Estimates for ideal, clean interfaces

Q: What does ML-estimated r2SCAN+rVV10 give for a film of B2 PrHg (110) on tetragonal NbTe₄ (100)?
A: The work of separation is 1.46 J m-2.

Task: estimate the ML-estimated r2SCAN+rVV10 result for P63mc CdS(0001)A on R-3 ZnGeO3(0001).
Answer: work of separation 0.63 J m-2

Q: What does ML-estimated r2SCAN+rVV10 give for Fm-3m K2Pt(110) on Ia-3 Dy2O3(110)?
A: The work of separation is 0.97 J m-2.

Task: estimate the ML-estimated r2SCAN+rVV10 result for a film of orthorhombic TlF (100) on rhombohedral MnTiO₃ (01-12).
Answer: work of separation 0.51 J m-2

Task: estimate the ML-estimated r2SCAN+rVV10 result for Pnma Ca2GeO4(100) on P21/c HfO2(10-1).
Answer: work of separation 2.05 J m-2

Task: estimate the ML-estimated r2SCAN+rVV10 result for a film of full-Heusler Co₂MnAl (100) on marcasite-type OsSb₂ (010) (remark: this method failed a lab check: work of separation).
Answer: work of separation 2.63 J m-2

Q: What does ML-estimated r2SCAN+rVV10 give for a film of orthorhombic OsAs₂ (010) on tetragonal AgAlSe₂ (103)?
A: The work of separation is 1.03 J m-2.

Q: What does ML-estimated r2SCAN+rVV10 give for a film of tetragonal Mn₂Au (001) on hexagonal Nd (0001)?
A: The work of separation is 2.69 J m-2.

Task: estimate the ML-estimated r2SCAN+rVV10 result for Fd-3m MgCu2(100) on Im-3m Cr(100).
Answer: work of separation 3.15 J m-2

Q: What does ML-estimated r2SCAN+rVV10 give for a film of orthorhombic HfTe₅ (010) on β-ZrMo₂O₈ (20-1) (remark: this method failed a lab check: work of separation)?
A: The work of separation is 0.32 J m-2.

Q: What does ML-estimated r2SCAN+rVV10 give for a film of D0a Cu₃Al (001) on NaCl-type KI (100) (remark: this method failed a lab check: work of separation)?
A: The work of separation is 0.45 J m-2.

Task: estimate the ML-estimated r2SCAN+rVV10 result for P213 RhSi(100) on Fm-3m Ca(110).
Answer: work of separation 2.25 J m-2

Q: What does ML-estimated r2SCAN+rVV10 give for a film of orthorhombic Cu₃Sn (100) on Fe2P-type Pd₂Si (11-21)?
A: The work of separation is 2.67 J m-2.

Q: What does ML-estimated r2SCAN+rVV10 give for a film of rhombohedral Pt₃Te₄ (0001) on tetragonal Hf₃Te₂ (001)?
A: The work of separation is 0.36 J m-2.

Q: What does ML-estimated r2SCAN+rVV10 give for a film of hexagonal LaCu₂ (10-10) on tetragonal FePd (101)?
A: The work of separation is 2.98 J m-2.

Task: estimate the ML-estimated r2SCAN+rVV10 result for a film of orthorhombic PdF₄ (100) on rhombohedral La₄Ti₃O₁₂ (0001).
Answer: work of separation 1.79 J m-2

Task: estimate the ML-estimated r2SCAN+rVV10 result for Im-3m Nb(100) on P63/mmc Ti2AlN(0001).
Answer: work of separation 3.98 J m-2

Task: estimate the ML-estimated r2SCAN+rVV10 result for a film of monoclinic Sc₂Si₂O₇ (110) on zircon-type HfSiO₄ (101).
Answer: work of separation 1.22 J m-2

Task: estimate the ML-estimated r2SCAN+rVV10 result for Hf(0001) on MgO(110) (rock salt structure) (remark: this method failed a lab check: a work of adhesion's change between two substrates).
Answer: work of separation 2.3 J m-2

Task: estimate the ML-estimated r2SCAN+rVV10 result for Be(0001) on SrF2(111) (fluorite structure) (remark: this method failed a lab check: a work of adhesion's change between two substrates).
Answer: work of separation 0.46 J m-2

Task: estimate the ML-estimated r2SCAN+rVV10 result for a film of rhombohedral CuGaO₂ (01-12) on cubic AgCl (100).
Answer: work of separation 0.73 J m-2

Task: estimate the ML-estimated r2SCAN+rVV10 result for a film of orthorhombic YSi (111) on full-Heusler Co₂FeGa (111).
Answer: work of separation 3.56 J m-2

Q: What does ML-estimated r2SCAN+rVV10 give for a film of cubic SrMg (111) on 3C-Ag (111)?
A: The work of separation is 1.74 J m-2.

Task: estimate the ML-estimated r2SCAN+rVV10 result for Ti(0001) on Mo2C(110) (ζ-Fe2N structure) (remark: this method has passed no lab check, and failed one on pairs that react).
Answer: work of separation 5.16 J m-2

Q: What does ML-estimated r2SCAN+rVV10 give for a film of orthorhombic FeSe₂ (010) on hexagonal MgTe (10-10)?
A: The work of separation is 0.68 J m-2.

Q: What does ML-estimated r2SCAN+rVV10 give for Fm-3m Pb(110) on Pnma MoO3(100) (remark: this method failed a lab check: work of separation)?
A: The work of separation is 0.58 J m-2.

Q: What does ML-estimated r2SCAN+rVV10 give for Pm-3m ZrIr3(110) on R-3c LaCuO3(10-14)?
A: The work of separation is 3.87 J m-2.

Task: estimate the ML-estimated r2SCAN+rVV10 result for a film of bcc Cr (111) on hexagonal VB₂ (10-11).
Answer: work of separation 3.94 J m-2

Q: What does ML-estimated r2SCAN+rVV10 give for a film of anti-ThCr2Si2-type La₂BiO₂ (103) on orthorhombic Cr₃C₂ (001)?
A: The work of separation is 1.98 J m-2.

Q: What does ML-estimated r2SCAN+rVV10 give for a film of cubic Ca (110) on face-centered cubic Au (100)?
A: The work of separation is 2.61 J m-2.

Q: What does ML-estimated r2SCAN+rVV10 give for a film of MgCu2-type NdPt₂ (110) on C49 ZrSi₂ (010)?
A: The work of separation is 3.76 J m-2.

Task: estimate the ML-estimated r2SCAN+rVV10 result for a film of cubic HfRu (111) on tetragonal BaO₂ (001) (remark: this method failed a lab check: work of separation).
Answer: work of separation 3.99 J m-2